Approximate values from a learned model for materials that may not exist (not simulated directly):

ML-r²SCAN+rVV10 with HSE06 band edges gives Sr-terminated SrHfO3(101) with a Sb(0001) overlayer an electron barrier of 3.75 eV.
ML-r²SCAN gives the (01-18) surface of Ti4GeB4N (R3m) a surface energy of 2.53 J/m².
ML-r²SCAN+rVV10 predicts that Ta2Si(101) with a Ni(001) overlayer (remark: this method failed a lab check) has a work of separation of 4.92 J/m².
ML-DD-r²SCANH with spin-orbit coupling gives Tl4Bi2S5 (Pnma) an estimated band gap of 1.10 eV.
ML-r²SCAN+rVV10 predicts that the Rh2P(110)/ZnTe(110) interface (remark: this method failed a lab check) has a work of separation of 1.50 J/m².
ML-r²SCAN+rVV10 predicts that a (001)-oriented surface of ordered GeSe0.5Te0.5 (P2_1/m) (from the bulk band edges) has an ionization potential of 4.50 eV.
ML-r²SCAN predicts that Co4Nb metallic glass (remark: a learned potential made the glass) has a formation energy of 0.09 eV/atom.
ML-r²SCAN gives a largely disordered Ni3Zr/SiO2 stack (remark: a learned potential made the glass; this method failed a lab check) an effective work function of 3.80 eV.
ML-r²SCAN+rVV10 predicts that C7H12ClNO3S (P-1) has a hole mass of 11.0 m_e.
ML-r²SCAN with HSE06 band edges predicts that a Hf2Ni contact on O-terminated diamond(111) (remark: this method failed a lab check) has an electron barrier of 3.17 eV.
an ML model of a learned potential predicts that a-Si21.6Ti12.8Y2.2O46.3N17.1 has a density of 3.22 g/cm³.
ML-r²SCAN+rVV10 with HSE06 band edges gives the VS2–PdS2 monolayer interface (remark: this method failed a lab check) an electron barrier of 1.44 eV.
ML-r²SCAN+rVV10 with HSE06 band edges gives monolayer MoS2 on Re(0001) (remark: this method failed a lab check) an electron barrier of 0.60 eV.
ML-r²SCAN predicts that Ba2Sc2S5 (P-1) has a bulk modulus of 50.4 GPa.
ML-r²SCAN predicts that Ta2Al2C (P6_3/mmc) has a resistivity at 300 K of 17.3 μΩ cm.
ML-r²SCAN gives the (100) surface of RhVCu4 (F-43m) a surface energy of 2.04 J/m².